Estimated by a model fitted to DFT

Crystal & Functional & Remark & Interfacial work of separation [J m⁻²] \\
\hline
Nb$_{4}$O$_{5}$ (101) (P4$_{2}$/nmc)/Zr$_{2}$Ni (101) (I4/mcm) interface & estimated r2SCAN+rVV10 & - & 3.77 \\
W (110) (Pm$\bar{3}$n)/YNi$_{2}$ (110) (Fd$\bar{3}$m) interface & estimated r2SCAN+rVV10 & - & 4.95 \\
Cd (10$\bar{1}$1) (P6$_{3}$/mmc)/Ca$_{2}$AsI (10$\bar{1}$1) (R$\bar{3}$m) interface & estimated r2SCAN+rVV10 & this method failed a lab check: work of separation & 0.73 \\
Fm-3m NaCl(110) on Cmcm InI(001) & estimated r2SCAN+rVV10 & - & 0.29 \\
Cu (110) (Fm$\bar{3}$m)/TiTc (110) (Pm$\bar{3}$m) interface & estimated r2SCAN+rVV10 & - & 3.85 \\
P42/mnm TiO2(100) on Pbam Pb3O4(110) & estimated r2SCAN+rVV10 & - & 0.31 \\
Ti$_{5}$Te$_{4}$ (110) (I4/m)/CaAg (001) (Cmcm) interface & estimated r2SCAN+rVV10 & - & 1.05 \\
P63/mmc NiAs(10-10) on I41md NbAs(001) & estimated r2SCAN+rVV10 & - & 3.17 \\
Ca (111) (Fm$\bar{3}$m)/LaMg$_{3}$ (111) (Fm$\bar{3}$m) interface & estimated r2SCAN+rVV10 & - & 1.29 \\
LaSb (100) (Fm$\bar{3}$m)/GeO$_{2}$ (10$\bar{1}$1) (P3$_{1}$21) interface & estimated r2SCAN+rVV10 & this method failed a lab check: work of separation & 1.68 \\
LaCu$_{2}$ (10$\bar{1}$1) (P6/mmm)/ZnO (11$\bar{2}$0) (P6$_{3}$mc) interface & estimated r2SCAN+rVV10 & this method failed a lab check: work of separation & 2.03 \\
CuScS$_{2}$ (11$\bar{2}$0) (P3m1)/Ca$_{4}$Al$_{6}$O$_{13}$ (100) (I$\bar{4}$3m) interface & estimated r2SCAN+rVV10 & - & 1.04 \\
BiI$_{3}$ (01$\bar{1}$2) (R$\bar{3}$)/GaN (110) (F$\bar{4}$3m) interface & estimated r2SCAN+rVV10 & - & 0.54 \\
Zn(0001) on Sr-ended SrHfO3(010) (orthorhombic perovskite structure) & estimated r2SCAN+rVV10 & this method failed a lab check: a work of adhesion's change between two substrates & 0.94 \\
Pnma CoB(210) on Pnma MoO3(100) & estimated r2SCAN+rVV10 & this method failed a lab check: work of separation & 1.24 \\
DyH$_{2}$ (111) (Fm$\bar{3}$m)/BaPd (010) (Cmcm) interface & estimated r2SCAN+rVV10 & - & 0.82 \\